Properties predicted by machine learning for known or invented materials (not calculations)

We ran ML-r2SCAN+rVV10 on monolayer SnS2 on Ni(100) and found that its W_ad (unrelaxed) is 5.74 J/m².